| compound | space group | functional | reflectance (550 nm) [%] |
|---|---|---|---|
| MgZr$_4$ZnGa$_2$ | P4/mmm | ML-DFT-r2SCAN | 51 |
| Dy4Ga4Co3Pd | P-1 | ML-DFT-r2SCAN | 52 |
| Ba$_2$IrLiAg$_6$ | Fm-3m | ML-DFT-r2SCAN | 49 |
| Ca$_2$AuZn | P2$_1$/m | ML-DFT-r2SCAN | 65 |
| ScBiPt$_7$Rh$_2$W | Pnma | ML-DFT-r2SCAN | 62 |
| La4RhPd | P4/mcc | ML-DFT-r2SCAN | 59 |
| CuAlLa$_3$ | C2/m | ML-DFT-r2SCAN | 63 |
| CaMgRu$_2$B$_2$ | P4mm | ML-DFT-r2SCAN | 36 |
| Zr$_5$Al$_4$Ga$_2$Co$_2$ | Pnma | ML-DFT-r2SCAN | 52 |
| BaSrPt$_2$Ru$_2$ | P-3m1 | ML-DFT-r2SCAN | 50 |
| Nb$_2$FeZn | P4/mmm | ML-DFT-r2SCAN | 56 |
| InAmOTe | P4/nmm | ML-DFT-r2SCAN | 30 |